Estimates for ideal, clean interfaces

{"compound": "Re (0001) on a fluorite-structured CoSi2 (111) substrate", "method": "ML-r2SCAN+rVV10", "remark": "this method has passed no lab check, and failed one on pairs that react", "W_sep [J/m²]": 4.4}
{"compound": "Ca4Bi2O (001) [I4/mmm] on Ba3SiO5 (001) [I4/mcm]", "method": "ML-r2SCAN+rVV10", "W_sep [J/m²]": 0.7}
{"compound": "HfTe2 (0001) [P-3m1] on Sr (0001) [P63/mmc]", "method": "ML-r2SCAN+rVV10", "W_sep [J/m²]": 1.3}
{"compound": "ThN (111) [Fm-3m] on C (110) [Fd-3m]", "method": "ML-r2SCAN+rVV10", "remark": "this method failed a lab check: work of separation", "W_sep [J/m²]": 4.9}
{"compound": "CrSb (0001) [P63/mmc] on HfMo2 (100) [Fd-3m]", "method": "ML-r2SCAN+rVV10", "W_sep [J/m²]": 3.4}
{"compound": "CrN (100) [Fm-3m] on LaSeF (10-10) [P63/mmc]", "method": "ML-r2SCAN+rVV10", "W_sep [J/m²]": 1}
{"compound": "Pm-3m FeNi3(111) on Fm-3m CaF2(111)", "method": "ML-r2SCAN+rVV10", "remark": "this method failed a lab check: work of separation", "W_sep [J/m²]": 0.6}
{"compound": "MgPd (100) [Pm-3m] on LiO (10-12) [P63/mmc]", "method": "ML-r2SCAN+rVV10", "remark": "this method failed a lab check: work of separation", "W_sep [J/m²]": 6.2}
{"compound": "Pnnm CrB4(001) on P4/mbm V3B2(100)", "method": "ML-r2SCAN+rVV10", "W_sep [J/m²]": 5.7}
{"compound": "SrGa4O7 (001) [C2/c] on Na2S (110) [Fm-3m]", "method": "ML-r2SCAN+rVV10", "W_sep [J/m²]": 1.5}
{"compound": "V8N (110) [P42/mnm] on SiC (100) [F-43m]", "method": "ML-r2SCAN+rVV10", "remark": "this method failed a lab check: work of separation", "W_sep [J/m²]": 6.3}
{"compound": "R-3c Ga2O3(10-11) on P-3m1 SnS2(0001)", "method": "ML-r2SCAN+rVV10", "W_sep [J/m²]": 0.3}
{"compound": "Pt2Si (112) [I4/mmm] on Ba2ZnN2 (001) [I4/mmm]", "method": "ML-r2SCAN+rVV10", "remark": "this method failed a lab check: work of separation", "W_sep [J/m²]": 1.3}
{"compound": "ThRh3 (110) [Pm-3m] on BiFeO3 (11-20) [R3c]", "method": "ML-r2SCAN+rVV10", "remark": "this method failed a lab check: work of separation", "W_sep [J/m²]": 3.6}
{"compound": "Na2O (111) [Fm-3m] on Pd3P2S8 (0001) [P-3m1]", "method": "ML-r2SCAN+rVV10", "W_sep [J/m²]": 0.3}
{"compound": "I4/mmm TiH2(112) on I4/mmm WSi2(101)", "method": "ML-r2SCAN+rVV10", "W_sep [J/m²]": 2.5}
{"compound": "Pnma ZrGe(001) on P63/mmc Co(10-11)", "method": "ML-r2SCAN+rVV10", "W_sep [J/m²]": 3}
{"compound": "MoP2 (010) [Cmc21] on Sn (100) [I41/amd]", "method": "ML-r2SCAN+rVV10", "W_sep [J/m²]": 1.1}
{"compound": "KAs (001) [P212121] on SnO2 (110) [P42/mnm]", "method": "ML-r2SCAN+rVV10", "W_sep [J/m²]": 1}
{"compound": "CaO (100) [Fm-3m] on SrF2 (111) [Fm-3m]", "method": "ML-r2SCAN+rVV10", "W_sep [J/m²]": 0.7}
{"compound": "TbAs (100) [Fm-3m] on PdP2O6 (010) [Pmna]", "method": "ML-r2SCAN+rVV10", "remark": "this method failed a lab check: work of separation", "W_sep [J/m²]": 1}
{"compound": "Pm-3m LaB6(111) on Pm-3m NdB6(111)", "method": "ML-r2SCAN+rVV10", "W_sep [J/m²]": 3}
{"compound": "TiH2 (101) [I4/mmm] on SrO (100) [Fm-3m]", "method": "ML-r2SCAN+rVV10", "remark": "this method failed a lab check: work of separation", "W_sep [J/m²]": 0.7}
{"compound": "WC (11-20) [P-6m2] on CoAl (110) [Pm-3m]", "method": "ML-r2SCAN+rVV10", "W_sep [J/m²]": 4.2}
{"compound": "ThNi2 (10-10) [P6/mmm] on ZrMo2O8 (001) [C2/c]", "method": "ML-r2SCAN+rVV10", "remark": "this method failed a lab check: work of separation", "W_sep [J/m²]": 2.8}
{"compound": "Mo3Si (110) [Pm-3n] on Cu3Al (100) [Pmmn]", "method": "ML-r2SCAN+rVV10", "W_sep [J/m²]": 4.1}
{"compound": "P4/mmm PdHg(101) on P-6m2 TaN(11-20)", "method": "ML-r2SCAN+rVV10", "W_sep [J/m²]": 2.6}
{"compound": "Fd-3m YPt2(110) on Cc Cu2GeSe3(010)", "method": "ML-r2SCAN+rVV10", "remark": "this method failed a lab check: work of separation", "W_sep [J/m²]": 1.8}
{"compound": "WSi2 (110) [I4/mmm] on TbMg (110) [Pm-3m]", "method": "ML-r2SCAN+rVV10", "W_sep [J/m²]": 3}
{"compound": "Ag (100) [Fm-3m] on CaCO3 (10-14) [R-3c]", "method": "ML-r2SCAN+rVV10", "remark": "this method failed a lab check: work of separation", "W_sep [J/m²]": 0.5}
{"compound": "Nb (110) [Im-3m] on TiGe2 (010) [Fddd]", "method": "ML-r2SCAN+rVV10", "W_sep [J/m²]": 3.5}
{"compound": "Ti5Si3 (0001) [P63/mcm] on Rh2P (111) [Fm-3m]", "method": "ML-r2SCAN+rVV10", "W_sep [J/m²]": 3.8}